Estimates, from a fitted model

# ML-estimated total thermal conductivity [W/(m K)]
FCl: 1.8
dimagnesium carbide: 20
NiBiPdO: 22
Al0.75In0.25As: 11
Ag3NbTe3.82Se0.18: 0.8
Sr4TbAl3O10: 1.5
Se0.005S0.995: 1.9
Bi2FeSe4: 1.2